Rough figures, taken from calculations and perturbed at random

| crystal | space group | case | theory | remark | result |
|---|---|---|---|---|---|
| hafnium zirconate | Pc, monoclinic | Al replacing Zr complexed with an O monovacancy (Al<sub>Zr</sub>–V<sub>O</sub>), an ordered alloy | approximate HSE06 hybrid DFT | - | transition level above valence band (+1/0) 4.11 eV |
| corundum (aluminium oxide) | - | C replacing Al complexed with an Al monovacancy (C<sub>Al</sub>–V<sub>Al</sub>) | approximate HSE06 hybrid DFT | - | transition level above valence band (0/-1) 1.57 eV |
| monoclinic HfO2 | P21/c | Ti on Hf's site next to interstitial Li | approximate HSE06 hybrid DFT | - | transition level above valence band (+1/0) 3.48 eV |
| wurtzite GaN | P63mc | As on N's site next to Sc on Ga's site | approximate HSE06 hybrid DFT | - | transition level above valence band (+2/+1) -0.22 eV |
| β-gallia | - | C replacing O complexed with C replacing O (C<sub>O</sub>–C<sub>O</sub>) | approximate HSE06 hybrid DFT | - | transition level above valence band (-1/-2) 3.28 eV |
| 4H-carborundum | - | Be replacing Si complexed with Ge replacing Si (Be<sub>Si</sub>–Ge<sub>Si</sub>) | approximate HSE06 hybrid DFT | Be_Si–Ge_Si(+1) may not be converged; at or just beyond a band edge in HSE06 | transition level above valence band (+1/0) 0.22 eV |
| magnesium monoxide | - | Sc replacing Mg complexed with Ti replacing Mg (Sc<sub>Mg</sub>–Ti<sub>Mg</sub>) | approximate HSE06 hybrid DFT | - | transition level above valence band (+3/+2) 2.86 eV |
| cubic boron monoarsenide | F-43m, cubic | As antisite on the B site (As<sub>B</sub>) | approximate HSE06 hybrid DFT | - | transition level above valence band (+2/+1) 1.12 eV |